Cu(100) contact to ML HfSe2 by ML-r²SCAN+rVV10 → unrelaxed interfacial cleavage energy 0.94 J/m2
monolayer α-In2Se3 (tetrahedral In down) on Cd(0001) by ML-r²SCAN+rVV10 → unrelaxed interfacial cleavage energy 0.36 J/m2
Td-WTe2 contact to ML h-BN by ML-r²SCAN+rVV10 → unrelaxed interfacial cleavage energy 0.25 J/m2
Au(110) contact to ML PtS2 by ML-r²SCAN+rVV10 → unrelaxed interfacial cleavage energy 0.92 J/m2
Zn(0001) contact to ML SnS by ML-r²SCAN+rVV10 → unrelaxed interfacial cleavage energy 0.54 J/m2
Ti(11-20) contact to ML WSe2 by ML-r²SCAN+rVV10 → unrelaxed interfacial cleavage energy 1.73 J/m2
Ir(111) contact to ML phosphorene by ML-r²SCAN+rVV10 → unrelaxed interfacial cleavage energy 3.42 J/m2
monolayer GeS on graphite by ML-r²SCAN+rVV10 → unrelaxed interfacial cleavage energy 0.33 J/m2
Zr(0001) contact to ML HfS2 by ML-r²SCAN+rVV10 → unrelaxed interfacial cleavage energy 2.89 J/m2
PdBi2 contact to ML SnO by ML-r²SCAN+rVV10 → unrelaxed interfacial cleavage energy 0.25 J/m2
Cu(111) contact to ML WSi2N4 by ML-r²SCAN+rVV10 → unrelaxed interfacial cleavage energy 0.45 J/m2
Ag(100) contact to ML antimonene by ML-r²SCAN+rVV10 → unrelaxed interfacial cleavage energy 0.89 J/m2